| crystal | method | contact potential Vc [eV] |
|---|---|---|
| TaN(11-20) (P-6m2)/Ta2N(0001), fit 3 | ML-r2SCAN+rVV10 | -0.17 |
| BaNbO3(111)/LiPd(10-10) | ML-r2SCAN+rVV10 | -0.48 |
| Co2MnGe(110)/AlB2-type YSi2(10-10), fit 2 | ML-r2SCAN+rVV10 | 0.11 |
| Na(111)/VNi3(112) | ML-r2SCAN+rVV10 | -2.40 |
| VH2(111)/Cu2GeTe3(010) | ML-r2SCAN+rVV10 | -0.07 |
| Pt5Se4(001)/Zr5Ge3(10-10) | ML-r2SCAN+rVV10 | 1.85 |
| YPd3(110)/ZrSiSe(001) | ML-r2SCAN+rVV10 | -0.52 |
| hexagonal NbN(10-11)/HoTl(100) | ML-r2SCAN+rVV10 | 0.29 |